tetragonal NbAs (103) on a cubic Cr (100) substrate by ML-r2SCAN+rVV10 (remark: this method failed a lab check) -> W_sep 2.62 J m⁻²